This document contains no calculations or measurements, only machine-learned estimates of what each named method would give. Some random noise has been added.

Method: ML-estimated r2SCAN; property: work of separation (relaxed separated slabs minus the joined interface, per unit area, with the impurity on its preferred side); structure: HfSi₂(111) covered first with Cl impurities at 2.6e14 cm⁻² and then with Sn(100) (remark: not checked against measurements); value: 0.58 J/m^2.
ML-estimated HSE06 | B on Ge's site next to interstitial Al in diamond-cubic Ge (Fd-3m) | E_bind (positive if bound) for neutral defects | 1.4 eV
The ML-estimated r2SCAN energy of segregation (dopant at the optimal interface site minus dopant in the semiconductor) for Mg occupying one Si site at the junction of ScGe and Si(110) (remark: an idealized interface) is -3.8 eV.
Based on ML-estimated HSE06, the association energy (neutral defects, positive = bound) for Ga on Si's site next to interstitial B in zinc-blende SiGe (F-43m, an ordered alloy) is estimated at 1.4 eV.
Using ML-estimated HSE06, we find that the pair binding energy for neutral defects (energy released on pairing) for Cl on O's site next to interstitial Hf in HfSiO4 (I41/amd) is -0.8 eV.
The value we adopt for the ML-estimated r2SCAN dopant segregation energy of the Na interstitial at the Pt₃Si/SiGe(001) interface (remark: an idealized interface) is -0.69 eV.
Note that the ML-estimated r2SCAN+rVV10 relaxed work of separation for the K(110)-on-LaB₆(111) interface carrying 12.1 H atoms per square nanometre (remark: this method has passed no lab check, and failed one on pairs that react) is 0.8 J/m^2.
ML-estimated r2SCAN bulk-to-interface segregation energy for Te occupying one Si site at the NiZn/Si(001) interface (remark: an idealized interface): about -1.5 eV.
Q: What is the ML-estimated r2SCAN interfacial work of separation (both surfaces relaxed, impurity retained by the one that binds it more strongly) for the Cd(0001)/LiTaO₃(112̄0) junction incorporating 1.1e15 Cr atoms per square centimetre (remark: not checked against measurements)? A: 0.9 J/m^2.
[ML-estimated r2SCAN] The bulk-to-interface segregation energy for Mg substituting for Si at the boundary between Si(111) and a film of Ca (remark: an idealized interface) is about -1.04 eV.
